Surrogate-model predictions

ML-estimated r2SCAN+rVV10 predicts that Pm-3m NiAl(110) on Pm-3m KMgH3(110) (remark: this method failed a lab check: work of separation) has an ideal work of separation of 1.31 J/m². ML-estimated r2SCAN+rVV10 predicts that the Fm-3m Pd(111)/Cmcm HfSi2(010) interface has an ideal work of separation of 4.66 J/m². ML-estimated r2SCAN+rVV10 predicts that the P-3m1 NiTe2(0001)/P41212 TeO2(110) interface (remark: this method failed a lab check: work of separation) has an ideal work of separation of 0.23 J/m². ML-estimated r2SCAN+rVV10 predicts that the P6/mmm BaAg5(0001)/Fm-3m Pb(100) interface has an ideal work of separation of 1.28 J/m². ML-estimated r2SCAN+rVV10 predicts that Pnma Ca3AsN(100) on P4/nmm BaHBr(001) has an ideal work of separation of 0.27 J/m². ML-estimated r2SCAN+rVV10 predicts that the Fm-3m Cu(100)/R-3m RbSmSe2(10-14) interface (remark: this method failed a lab check: work of separation) has an ideal work of separation of 1.02 J/m². ML-estimated r2SCAN+rVV10 predicts that Pm-3m TmAu(110) on I4/mmm TiGa3(112) has an ideal work of separation of 2.41 J/m². ML-estimated r2SCAN+rVV10 gives the P-4m2 AlGaAs2(100) [zincblende (110)]/P4/nmm SrHCl(001) interface an ideal work of separation of 0.2 J/m². ML-estimated r2SCAN+rVV10 gives the P-3m1 PtS2(0001)/C2/c SrAl4O7(100) interface an ideal work of separation of 0.33 J/m². ML-estimated r2SCAN+rVV10 predicts that the Pmmn TaNi3(010)/Fm-3m K2Te(110) interface (remark: this method failed a lab check: work of separation) has an ideal work of separation of 1.17 J/m². ML-estimated r2SCAN+rVV10 gives the R3m NiS(02-21)/Pm-3m CoAl(111) interface an ideal work of separation of 3.28 J/m². ML-estimated r2SCAN+rVV10 predicts that the P4/mmm NbRu(111)/P63/mmc Os(0001) interface has an ideal work of separation of 5.13 J/m². ML-estimated r2SCAN+rVV10 predicts that the C2/m Pt3Si(110)/P6/mmm BaAg5(11-21) interface has an ideal work of separation of 2.44 J/m². ML-estimated r2SCAN+rVV10 gives the Cmcm CaPtO3(110)/R-3c Ga2O3(01-12) interface an ideal work of separation of 1.45 J/m². ML-estimated r2SCAN+rVV10 gives Pm-3m MgAu(100) on R-3m NaScO2(10-14) (remark: this method failed a lab check: work of separation) an ideal work of separation of 1.48 J/m². ML-estimated r2SCAN+rVV10 predicts that the P63/mmc NiSb(0001)/P4/mmm MnPt(001) interface has an ideal work of separation of 3.58 J/m². ML-estimated r2SCAN+rVV10 gives the P63/mmc MoTe2(0001)/R-3m BaSiF6(11-20) interface an ideal work of separation of 0.22 J/m². ML-estimated r2SCAN+rVV10 predicts that P-31m Ta2N(10-10) on Pmc21 AlGaN2(010) [wurtzite (10-10)] (remark: this method failed a lab check: work of separation) has an ideal work of separation of 3.24 J/m². ML-estimated r2SCAN+rVV10 predicts that the Im-3m Ta(100)/Fm-3m KCl(100) interface (remark: this method failed a lab check: work of separation) has an ideal work of separation of 0.43 J/m². ML-estimated r2SCAN+rVV10 predicts that the P63/mmc PtSb(10-11)/P6422 TaSi2(10-11) interface has an ideal work of separation of 2.7 J/m². ML-estimated r2SCAN+rVV10 predicts that the Fd-3m MgAl2O4(100)/Immm K2PtS2(001) interface has an ideal work of separation of 0.7 J/m². ML-estimated r2SCAN+rVV10 gives Fm-3m Cu(111) on P-3m1 MgI2(01-11) (remark: this method failed a lab check: work of separation) an ideal work of separation of 0.57 J/m². ML-estimated r2SCAN+rVV10 gives P-3m1 La2O2S(01-11) on R-3m RbTmS2(10-11) an ideal work of separation of 0.87 J/m². ML-estimated r2SCAN+rVV10 gives the Pm-3m LuPd(100)/P4/mcc TaTe4(100) interface an ideal work of separation of 2.19 J/m². ML-estimated r2SCAN+rVV10 predicts that the I41md NbP(001)/R-3m LaCuO2(11-20) interface (remark: this method failed a lab check: work of separation) has an ideal work of separation of 2.36 J/m². ML-estimated r2SCAN+rVV10 predicts that the P-1 HfZrO4(101) [baddeleyite (-101)]/P-3m1 SrZn2As2(10-11) interface has an ideal work of separation of 0.95 J/m². ML-estimated r2SCAN+rVV10 gives Pnma ZrPtGe(001) on I4/mmm Pr2O2Te(101) (remark: this method failed a lab check: work of separation) an ideal work of separation of 1.35 J/m². ML-estimated r2SCAN+rVV10 gives the C40-structured VSi2(0001)–Sr(111) interface (remark: this method has passed no lab check, and failed one on pairs that react) an ideal work of separation of 1.55 J/m². ML-estimated r2SCAN+rVV10 predicts that the R-3m NaErS2(10-14)/R-3m Sr2NBr(10-11) interface has an ideal work of separation of 0.6 J/m². ML-estimated r2SCAN+rVV10 predicts that Bi(0001) on MoC(10−11) (tungsten carbide structure) (remark: this method has passed no lab check, and failed one on pairs that react) has an ideal work of separation of 1.35 J/m². ML-estimated r2SCAN+rVV10 gives P4/mbm Nb3Si2(110) on P213 RuSi(110) (remark: this method failed a lab check: work of separation) an ideal work of separation of 4.8 J/m². ML-estimated r2SCAN+rVV10 gives the Pm-3m ThRh3(100)/Fm-3m NaBr(110) interface (remark: this method failed a lab check: work of separation) an ideal work of separation of 0.84 J/m².